# Machine-learning estimates for known or invented materials (not first-principles results)

Calculations on AlCr3C (space group Pm-3m) with ML-r²SCAN yield an intrinsic resistivity at 300 K of 51 μΩ-cm.
Calculations on C4HF3N2O (space group P21/c) with ML-r2SCAN+rVV10 yield a ΔEf of -0.66 eV per atom.